Estimated by a model fitted to DFT

{"formula": "Pm-3m PdCu3(110) on P4/mbm Ta3B2(110)", "xc": "estimated r2SCAN+rVV10", "ideal work of separation [J m⁻²]": 4.3}
{"formula": "Ru₇B₃ (112̄0)/RuO₂ (100)", "xc": "estimated r2SCAN+rVV10", "ideal work of separation [J m⁻²]": 3.4}
{"formula": "NiAs (101̄0)/Cs₂ZrCl₆ (100)", "xc": "estimated r2SCAN+rVV10", "remark": "this method failed a lab check: work of separation", "ideal work of separation [J m⁻²]": 0.2}
{"formula": "Ca (001)/TiSi₂ (010) (C49 type) stack", "xc": "estimated r2SCAN+rVV10", "remark": "this method has passed no lab check, and failed one on pairs that react", "ideal work of separation [J m⁻²]": 2.1}
{"formula": "MoB₂ (101̄1)/Ti₂N (110)", "xc": "estimated r2SCAN+rVV10", "ideal work of separation [J m⁻²]": 5.9}
{"formula": "Rb₂CaH₄ (001)/trigonal SiO₂ (101̄1)", "xc": "estimated r2SCAN+rVV10", "ideal work of separation [J m⁻²]": 0.8}
{"formula": "NbC (100)/TaAs₂ (201̄)", "xc": "estimated r2SCAN+rVV10", "ideal work of separation [J m⁻²]": 1.4}
{"formula": "Ta₂Si (101)/Ni (100)", "xc": "estimated r2SCAN+rVV10", "ideal work of separation [J m⁻²]": 4.7}
{"formula": "Ni (111)/SiO₂ (100) (rutile type) stack", "xc": "estimated r2SCAN+rVV10", "remark": "this method failed a lab check: a work of adhesion's change between two substrates", "ideal work of separation [J m⁻²]": 0.6}
{"formula": "SrGa₄ (101)/Ca₂SnO₄ (010)", "xc": "estimated r2SCAN+rVV10", "remark": "this method failed a lab check: work of separation", "ideal work of separation [J m⁻²]": 2}
{"formula": "ThO₂ (111)/Mg₂Si (111)", "xc": "estimated r2SCAN+rVV10", "ideal work of separation [J m⁻²]": 0.6}
{"formula": "Sr₂SnS₄ (100)/CuGaS₂ (110)", "xc": "estimated r2SCAN+rVV10", "ideal work of separation [J m⁻²]": 0.7}